Estimates for ideal, clean interfaces

[ML-predicted r²SCAN+rVV10] P4/mmm CuAu(110) with a P63/m Nb3S4(11-20) overlayer: interfacial work of separation = 1.27 J m-2
[ML-predicted r²SCAN+rVV10] F-43m Li2AgSb(100) with a F-43m BAs(100) overlayer: interfacial work of separation = 1.3 J m-2
[ML-predicted r²SCAN+rVV10] Fm-3m Cu(111) with a P6/mmm YSi2(10-10) overlayer: interfacial work of separation = 2.49 J m-2
[ML-predicted r²SCAN+rVV10] P6/mmm BaAg5(10-10) with a Fm-3m TiC(100) overlayer: interfacial work of separation = 1.32 J m-2
[ML-predicted r²SCAN+rVV10] P63/mmc InGaO3(10-10) on P21/c Ag2SiS3(10-1): interfacial work of separation = 0.74 J m-2
[ML-predicted r²SCAN+rVV10] Ia-3 In2O3(100) with a Fm-3m Pt(111) overlayer (remark: this method failed a lab check: work of separation): interfacial work of separation = 1.66 J m-2
[ML-predicted r²SCAN+rVV10] Cmcm Zr3AlN(010) with a Fm-3m Au(111) overlayer: interfacial work of separation = 4 J m-2
[ML-predicted r²SCAN+rVV10] P42/nmc HfO2(100) on Cmcm InI(010): interfacial work of separation = 0.58 J m-2
[ML-predicted r²SCAN+rVV10] P63/mmc LiO(10-10) with a Pmn21 TaIrTe4(001) overlayer (remark: this method failed a lab check: work of separation): interfacial work of separation = 0.25 J m-2
[ML-predicted r²SCAN+rVV10] Im-3m Mo(110) on P63/mmc Re(10-10): interfacial work of separation = 5.69 J m-2
[ML-predicted r²SCAN+rVV10] Fm-3m PbS(110) with a F-43m LiZnN(110) overlayer: interfacial work of separation = 0.98 J m-2
[ML-predicted r²SCAN+rVV10] Imma Zn2SnO4(001) [spinel (100)] with an I4/mmm Cs2HgO2(001) overlayer: interfacial work of separation = 1.07 J m-2